# Neural-network predictions for materials that may not exist

According to an ML model of the study of a defect (r²SCAN, against HSE06's band edges), a Cs-on-Ba substitution in Ba3SrTi4O12 in I4mm (remark: further charges may be stable) has a defect's formation energy in mid-gap, under the growth that favours it of 1.13 eV.
According to ML-r²SCAN with HSE06 band edges, a missing Mg atom in Ni2MgWO6 in Fm-3m (optimal growth conditions for forming the defect) (remark: further charges may be stable) has a formation energy with Fermi level in mid gap of 1.59 eV.